Estimated by a model fitted to DFT

Task: estimate the estimated r²SCAN+rVV10 result for hexagonal LaGa2 (0001) on cubic TbHg (110).
Answer: interface separation energy 2.11 J/m^2

Q: What does estimated r²SCAN+rVV10 give for AlB2-type ThNi2 (0001) on InSe (0001) (P-6m2) (remark: this method failed a lab check: work of separation)?
A: The interface separation energy is 2.09 J/m^2.

Q: What does estimated r²SCAN+rVV10 give for orthorhombic Pd3B (001) on rhombohedral LaAlO3 (11-20) (remark: this method failed a lab check: work of separation)?
A: The interface separation energy is 1.86 J/m^2.

Q: What does estimated r²SCAN+rVV10 give for P-421c Pd4Se(001) on P-3m1 SrMg2As2(0001) (remark: this method failed a lab check: work of separation)?
A: The interface separation energy is 2.42 J/m^2.

Task: estimate the estimated r²SCAN+rVV10 result for cubic K2PtCl6 (111) on rhombohedral CuInO2 (01-12).
Answer: interface separation energy 0.71 J/m^2

Q: What does estimated r²SCAN+rVV10 give for fcc Pt (100) on rhombohedral YOF (0001) (remark: this method failed a lab check: work of separation)?
A: The interface separation energy is 0.46 J/m^2.

Q: What does estimated r²SCAN+rVV10 give for monoclinic HfS3 (001) on post-perovskite CaPtO3 (110)?
A: The interface separation energy is 0.56 J/m^2.

Q: What does estimated r²SCAN+rVV10 give for Pm-3m HoTl(111) on Fm-3m ScSe(100)?
A: The interface separation energy is 1.16 J/m^2.